Within ML-r²SCAN with HSE06 band edges, N_Se in monoclinic CaCu₂SiTeSe₃ in Cm (under the most favorable growth conditions for the defect) (remark: further charges may be stable) is found to have a formation energy with the Fermi level at midgap of 2.23 eV. Within ML-DFT-r2SCAN, amorphous Zr50Ba50 oxide (remark: a learned potential made the glass) is found to have a total dielectric constant (electronic + ionic) of 17.5. 35.1Al₂O₃·44.6SrO·20.3BaO glass was studied in ML-DFT-r2SCAN (remark: a learned potential made the glass), where its total dielectric constant (electronic + ionic) equals 11.1. Within ML-r²SCAN+rVV10, monoclinic RhKTe₂(001) surface in Cm is found to have a surface energy γ of 0.44 J/m2. KSbO3 in R-3 was studied in ML-PBE0, where its ΔE_f equals -1.64 eV/atom. Y2In3Si2 in C2/m was studied in ML-DFT-r2SCAN, where its bulk modulus K equals 73 GPa. the In₀.₈₁₂₅Al₀.₁₈₇₅As₀.₅₆₂₅P₀.₄₃₇₅–MgS₀.₄₃₇₅Se₀.₁₈₇₅Te₀.₃₇₅ heterointerface, (001) orientation, at the in-plane lattice constant of InP was studied in ML-HSE06 + spin-orbit coupling (remark: this method failed a lab check), where its E_v(In₀.₈₁₂₅Al₀.₁₈₇₅As₀.₅₆₂₅P₀.₄₃₇₅) - E_v(MgS₀.₄₃₇₅Se₀.₁₈₇₅Te₀.₃₇₅) equals 0.71 eV. YSi on GaSb(001) was studied in ML-DFT-r2SCAN, where its interfacial energy per unit area (γ_int) equals 0.01 J/m2. Within ML-r²SCAN+rVV10 with HSE06 band edges, molybdite-type MoO₃ (100) covered by CuAu (101) is found to have an n-type barrier height of 0.39 eV. Within ML-DFT-HSE06, Mg on La's site in La4Si2O7Se3 in I41/amd (remark: further charges may be stable) is found to have an acceptor ionization energy (0/-) of 0.44 eV. Within ML-DFT-r2SCAN, the (010) surface of YIn3N4 in Cm is found to have a surface energy γ of 1.37 J/m2. An isolated Ga solute atom in palladium was studied in ML-DFT-r2SCAN, where its solution energy relative to the elemental solute equals -2.02 eV. Within ML-r²SCANh, LaSi3Ge6N11 in P-6m2 is found to have an electronic contribution to the dielectric constant of 5.10. Within ML-DFT-r2SCAN, a crystalline Cr₃Pt gate on amorphous HfO₂ (remark: a learned potential made the glass; this method failed a lab check) is found to have an effective metal work function of 4.26 eV. Within ML-DFT-r2SCAN, Al₆Si₇₂B₂₂ glass (remark: a learned potential made the glass) is found to have a volumetric mass density of 3.86 g/cm3. 48.4Al₂O₃·28.6SiO₂·10.3Li₂O·12.7SrO glass was studied in ML-r²SCAN+rVV10 (remark: a learned potential made the glass), where its Young modulus equals 104 GPa. Within ML-DFT-r2SCAN, tetragonal MgSr₂TeO₆(100) surface (from the bulk band edges) is found to have a VBM depth below vacuum of 6.98 eV. tetragonal NiCdO₂ in P-4m2 (for T = 300 K) was studied in ML-DFT-r2SCAN, where its isotopically pure lattice thermal conductivity equals 17.1 W m⁻¹ K⁻¹. Within ML-r²SCAN+U, orthorhombic NbScBa₄O₈ in Cmmm is found to have a hole effective mass of 2.77 m0. Within ML-r²SCAN+rVV10 with HSE06 band edges, a TaS₂ (0001)/hexagonal GaN (10-10) Schottky contact (remark: this method failed a lab check) is found to have an n-type barrier height of 2.22 eV. The Se–F antisite pair in rhombohedral BaSeF₆ in R-3m (charge: 0) was studied in ML-DFT-r2SCAN, where its antisite pair formation energy (nearby sites) equals 3.22 eV. Within ML-DFT-HSE06, tetragonal MnCs₃H₅(100) surface in I4/mcm (from the bulk band edges) is found to have a VBM depth below vacuum of 3.48 eV. orthorhombic silver antimony selenide(100) surface in Pbcn was studied in ML-r²SCAN+rVV10, where its VBM depth below vacuum equals 5.21 eV. rhombohedral Zn₃Cd₁₂YNSe₁₅ in R3m was studied in ML-HSEsol, where its ΔE_f equals -0.77 eV/atom. MgZrO3 in R3c was studied in ML-evGW0, where its estimated band gap E_g equals 7.53 eV. TlPd8Pb3 in I4/mmm was studied in ML-DFT-r2SCAN, where its intraband plasma frequency equals 4.01 eV. Within ML-r²SCAN+U, orthorhombic Rh₂MgCaO₅ in Cmcm is found to have a shear modulus of 78 GPa. andalusite-type Al₂SiO₅ (101) covered by CuPd (110) was studied in ML-r²SCAN+rVV10 with HSE06 band edges, where its n-type barrier height equals 3.18 eV. the ZnCdSe (Zn content 37.5%)–ZnMgSe (Zn content 50%) heterointerface, (110) orientation, at the in-plane lattice constant of InP was studied in ML-HSE06 + spin-orbit coupling (remark: this method failed a lab check), where its E_c(Zn₀.₅Mg₀.₅Se) - E_c(Zn₀.₃₇₅Cd₀.₆₂₅Se) equals 0.64 eV. amorphous Si0.7Ca0.3O1.7 on InGaAs2 was studied in ML-r²SCAN with hybrid band edges (remark: a learned potential made the glass; this method failed a lab check), where its E_c(Si₀.₇Ca₀.₃O₁.₇) - E_c(InGaAs₂) equals 3.97 eV. Within ML-r²SCAN with HSE06 band edges, Co on As's site in Cu6Hg3As4S12 in R3 (in the growth that favours it most) (remark: further charges may be stable) is found to have a formation energy with the Fermi level at midgap of 1.26 eV. Within ML-HSE06 + spin-orbit coupling, In0.875Ga0.125N/Al0.3125Ga0.6875N on GaN(10−10) (remark: this method failed a lab check) is found to have an E_c(Al₀.₃₁₂₅Ga₀.₆₈₇₅N) - E_c(In₀.₈₇₅Ga₀.₁₂₅N) of 1.48 eV.